# ML estimates for known or invented materials

Within ML-r²SCAN+rVV10 with HSE06 band edges, a Pt2Ge3(100)/Tl2BeF4(001) Schottky contact (remark: this method failed a lab check) is found to have an electron Schottky barrier of 2.17 eV.

La4PdAg3(1 2 0) [Pmm2] was studied in ML-DFT (r2SCAN), where its surface energy σ equals 0.83 J/m2.